Estimates, from a fitted model

ML-estimated thermal conductivity k [W/(m K)]:
KAgI₂: 0.41
Rb3AgAs4Se8: 0.51
Li₂AlAgSe₃: 0.78
HoCdSnN3: 6.0
CoAsO: 11
NbSiTe₃: 1.4
Mo₀.₂₅Cr₀.₇₅N₀.₉₈: 9
MgSnAs₂: 5.6
Hf₂Sn₀.₉₅Bi₀.₀₅C: 29
RbGa₂I₆Cl: 0.43
K2Cu3O4: 3.3
Co₀.₉Ni₀.₁Te: 6.1
CrSe3: 2.5
Ba₄Hf₃Se₁₀: 0.70
LiTl₀.₈Yb₀.₂F₄: 1.7
Hf6MgP4: 11
MgTa0.6Nb1.4O6: 2.5
Ba₀.₀₄₈₅Ca₀.₉₂₁₅Sb₂: 5.0
tetragonal V₀.₂₆Mo₀.₇₄O₂ (No. 136): 8
MgSr₂S₃: 3.1
K₀.₃Bi₁.₇O₃: 1.2
TiRuAs (Pnma): 6.2
Ag₃AlCl₆: 0.31
KZn4As3: 1.7
SrFeSb: 2.6
cubic Ga₀.₉₀₀₉Cd₀.₀₀₉₁Se₂ (No. 205): 1.4
SbTl3Te4: 0.51
cubic Al₀.₄₂Ga₀.₅₈As (No. 216): 15
Ca₃Zn₆InSb₇: 1.6
trigonal SrZn₂Sn₂ (No. 164): 23
tetragonal LiY₀.₇Lu₀.₃F₄ (No. 88): 4.5
GdCo₂B: 15